These calculated values have been blurred a little, so none is exact

Task: estimate the approximate hybrid DFT (HSE06) result for a H–Li defect pair (H(i)–Li(Be)) in wurtzite beryllium oxide in P6_3mc, #186.
Answer: complex binding energy for Li(Be)^{×} + H(i)^{•} -> (Li(Be)–H(i))^{•} (positive if bound) 0.44 eV